Calculated results with some random noise added

{"formula": "HfSiO4", "sg": "I41/amd", "case": "Si_Hf-V_Hf pair", "xc": "approximate hybrid DFT (HSE06)", "remark": "Si_Hf–v_Hf(-4) may not be converged", "charge-state transition level (2−/4−) referenced to the VBM [eV]": 2}
{"formula": "alpha-Al2O3", "case": "Mg_Al-N_O pair", "xc": "approximate hybrid DFT (HSE06)", "remark": "Mg_Al–N_O(+4) can rearrange into a lower defect; Mg_Al–N_O(+4) may not be converged", "charge-state transition level (4+/3+) referenced to the VBM [eV]": 0.09}
{"formula": "baddeleyite (ZrO2)", "case": "Cl_O-F_O pair", "xc": "approximate hybrid DFT (HSE06)", "charge-state transition level (0/2−) referenced to the VBM [eV]": 4.84}
{"formula": "4H-SiC", "sg": "P63mc", "case": "Cl on C's site next to Si on C's site", "xc": "approximate hybrid DFT (HSE06)", "charge-state transition level (0/−) referenced to the VBM [eV]": 2.44}